Task: estimate the ML model of a dielectric-dependent hybrid with spin–orbit coupling result for PbTiO3/KNbO3 on K0.5Ag0.5NbO3(001) (remark: this method failed a lab check).
Answer: conduction band step from PbTiO3 to KNbO3 -0.49 eV

Q: What does ML-r2SCAN+rVV10 with HSE06 band edges give for the orthorhombic MgGeN2 (010)/orthorhombic CaSO4 (010) interface?
A: The valence band step from CaSO4 to MgGeN2 is 2.19 eV.

Task: estimate the ML-r2SCAN result for the interchange of one Co atom and one Si atom in Sc2Co2Si3 (Cmcm, No. 63) (charge: 0).
Answer: formation energy of a pair of neighbouring anti-site defects 1.83 eV

Q: What does ML-r2SCAN give for Se37Si5P26 (C222, No. 21)?
A: The shear modulus is 6.0 GPa.

Task: estimate the ML model of the study of adsorption in HSE06+D4 (starting from r2SCAN's structures) result for the (11-20) facet of Ca3Ni6PtB2 (P3m1, No. 156).
Answer: HSE06-D4 adsorption energy of OH -2.12 eV

Q: What does ML-r2SCAN and r2SCAN+rVV10 give for GeSeS (P21, No. 4)?
A: The ε(0) is 7.7.

Task: estimate the ML model of a dielectric-dependent hybrid with spin–orbit coupling result for the β-Al0.25In0.25Ga1.5O3–β-Al0.75Ga1.25O3 heterointerface, pseudomorphic on β-Al1.5Ga0.5O3(−201) (remark: this method failed a lab check).
Answer: valence band step from β-Al0.75Ga1.25O3 to β-Al0.25In0.25Ga1.5O3 0.31 eV

Task: estimate the ML-r2SCAN+rVV10 result for Ba2As (R3m).
Answer: heat of formation -1.04 eV per atom